Estimates for ideal, clean interfaces

{"formula": "NbSb2(10-1) [C2/m]/Nb3Sn(100) [Pm-3n]", "xc": "surrogate r²SCAN+rVV10", "work of separation [J/m²]": 2.43}